Neural-network predictions for real and hypothetical materials.

crystal & symmetry & system & theory & remark & result \\
\hline
RbCuBr3 & C2221 & (130) surface, from the bulk band edges & ML-r2SCAN+rVV10 & - & valence band maximum below the vacuum level 6.27 eV \\
cubic Co₂FeAl(110)/trigonal Ta₂N(10-10) interface & - & - & ML-r2SCAN+rVV10 & this method failed a lab check & work of separation per unit area 3.81 J/m² \\
NaNi5Ge3 & Cmcm & - & ML-r2SCAN & - & modulus of rigidity 46.0 GPa \\
GeF₂ homobilayer & - & - & ML-r2SCAN+rVV10 & this method failed a lab check & separation energy per unit area 0.304 J/m² \\
As2 Ba4 P1 & I-42d & - & ML-r2SCAN+rVV10 & - & unscreened plasma frequency 1.50 eV \\
IrMo gate electrode on amorphous ZrO₂ & - & - & ML-r2SCAN & a learned potential made the glass; this method failed a lab check & effective work function 4.33 eV \\
Cs2 F3 O3 Tc1 & Cmc2₁ & - & ML-r2SCAN+rVV10 & - & electron effective mass m* 14.8 mₑ \\
Be1 K1 P1 & P6₃/mmc & carriers: holes & ML-HSE06 with spin-orbit coupling where it matters, averaged at 300 K, over all directions & - & avg. mh* at the HSE06 level 0.46 mₑ \\
Y7Ga3O2 & Cmmm & (010) surface & ML-r2SCAN & - & surface energy per unit area 0.81 J/m² \\
a-Ba₀.₆₄Al₀.₂₁W₀.₁₅ & - & - & ML-r2SCAN & a learned potential made the glass; the modulus is about 15% above a fully relaxed glass's & Young's modulus 19.1 GPa \\
non-crystalline Al₀.₄₇Si₀.₂₈Hf₀.₂₅O₁.₇₆₅ & - & - & ML-r2SCAN with HSE06's shift & a learned potential made the glass; this method failed a lab check & estimated optical band gap (Tauc) 6.04 eV \\
Cs1 Te5 Tl1 & Cmcm & - & ML-r2SCAN and r2SCAN+rVV10 & - & ε(0) 42.5 \\